Surrogate-model predictions

tantalum monoboride (010)/TiW(110) [bcc (110)]
functional: ML-estimated r²SCAN+rVV10
work per unit area to separate the interface into two free surfaces: 5.8 J/m²

silica(100) [I4̄2d]/RbErO₂(0001)
functional: ML-estimated r²SCAN+rVV10
work per unit area to separate the interface into two free surfaces: 0.6 J/m²

bismuth(011̄2)/gold(100)
functional: ML-estimated r²SCAN+rVV10
work per unit area to separate the interface into two free surfaces: 1.6 J/m²

platinum monogermanide (001)/HfMo₂(100)
functional: ML-estimated r²SCAN+rVV10
work per unit area to separate the interface into two free surfaces: 4 J/m²

CsS(011)/trigonal germanium dioxide (101̄0)
functional: ML-estimated r²SCAN+rVV10
work per unit area to separate the interface into two free surfaces: 0.8 J/m²

tungsten carbide (101̄0)/LaZn₅(101̄0)
functional: ML-estimated r²SCAN+rVV10
work per unit area to separate the interface into two free surfaces: 3.2 J/m²

Ta₂GaC(0001)/cadmium telluride (110)
functional: ML-estimated r²SCAN+rVV10
remark: this method failed a lab check: work of separation
work per unit area to separate the interface into two free surfaces: 2 J/m²

vanadium(110)/zinc gallate (001)
functional: ML-estimated r²SCAN+rVV10
remark: this method failed a lab check: a work of adhesion's change between two substrates
reversible work per unit area to separate the interface into two free surfaces: 2.5 J/m²

barium hexafluorostannate (011̄2)/lithium cyanamide (101)
functional: ML-estimated r²SCAN+rVV10
work per unit area to separate the interface into two free surfaces: 0.5 J/m²

calcium zirconate (010)/rhombohedral barium titanate (112̄0)
functional: ML-estimated r²SCAN+rVV10
work per unit area to separate the interface into two free surfaces: 1.4 J/m²

ε-GaSe(0001)/bismuth oxyselenide (101)
functional: ML-estimated r²SCAN+rVV10
work per unit area to separate the interface into two free surfaces: 0.3 J/m²

silicon(111)/YCuS₂(001)
functional: ML-estimated r²SCAN+rVV10
work per unit area to separate the interface into two free surfaces: 1.2 J/m²

aluminum diboride (101̄2)/potassium aurate (010)
functional: ML-estimated r²SCAN+rVV10
remark: this method failed a lab check: work of separation
work per unit area to separate the interface into two free surfaces: 1 J/m²

tin(100)/barium fluoride (110)
functional: ML-estimated r²SCAN+rVV10
remark: this method failed a lab check: a work of adhesion's change between two substrates
reversible work per unit area to separate the interface into two free surfaces: 0.3 J/m²

tetragonal barium titanate (110)/cubic copper(I) iodide (100)
functional: ML-estimated r²SCAN+rVV10
work per unit area to separate the interface into two free surfaces: 0.5 J/m²

P21/m TaS3(10-1) on Fm-3m RbBr(110)
functional: ML-estimated r²SCAN+rVV10
remark: this method failed a lab check: work of separation
work per unit area to separate the interface into two free surfaces: 0.3 J/m²

bismuth oxyfluoride (001)/zinc monoarsenide (010)
functional: ML-estimated r²SCAN+rVV10
work per unit area to separate the interface into two free surfaces: 0.5 J/m²

niobium-tin(100)/ceria(110)
functional: ML-estimated r²SCAN+rVV10
remark: this method failed a lab check: work of separation
work per unit area to separate the interface into two free surfaces: 2.2 J/m²

LiGa(110)/cubic zirconia(110)
functional: ML-estimated r²SCAN+rVV10
remark: this method failed a lab check: work of separation
work per unit area to separate the interface into two free surfaces: 1.5 J/m²

Fd-3m ScNi2(111) on Imm2 Cu2GeTe3(010)
functional: ML-estimated r²SCAN+rVV10
work per unit area to separate the interface into two free surfaces: 2.4 J/m²

YPt₃(100)/BaPd(010)
functional: ML-estimated r²SCAN+rVV10
work per unit area to separate the interface into two free surfaces: 2.2 J/m²

NbIr₃(111)/ZnPtF₆(011̄2)
functional: ML-estimated r²SCAN+rVV10
remark: this method failed a lab check: work of separation
work per unit area to separate the interface into two free surfaces: 1.4 J/m²

B₁₃C₂(0001)/lead(II) oxide (100)
functional: ML-estimated r²SCAN+rVV10
remark: this method failed a lab check: work of separation
work per unit area to separate the interface into two free surfaces: 0.9 J/m²

CoSn(0001)/titanium diselenide (0001)
functional: ML-estimated r²SCAN+rVV10
work per unit area to separate the interface into two free surfaces: 1.3 J/m²